Learned estimates of DFT results for possibly hypothetical materials:

Compound; Symmetry; Case; Functional; Remark; Result
bcc chromium metal; -; dilute Mg solute; ML-r2SCAN meta-GGA; -; enthalpy of solution from the pure element 1.29 eV
glassy (Ta2O5)0.342(BaO)0.658; -; -; ML-r2SCAN+rVV10; a learned potential made the glass; energy of formation -3.22 eV atom⁻¹
LiInF4; I41/a, #88; -; ML-r2SCAN meta-GGA; -; ΔH_f -2.97 eV atom⁻¹
VB (vanadium monoboride); Cmcm, #63; (021)-oriented surface; ML-r2SCAN meta-GGA; -; specific surface energy 3.75 J/m^2